Surrogate-model predictions

## polar orthorhombic HfO2, +2 state of substitutional Te on the O sublattice diffusing with a O vacancy
ML-r2SCAN results
long-range migration barrier: 2.33 eV

## orthorhombic Si2N2O, Ba_Si-Sc_Si complex
ML-HSE06 results
remark: shallow levels aren't counted
+2/+1 thermodynamic level (from VBM): 0.18 eV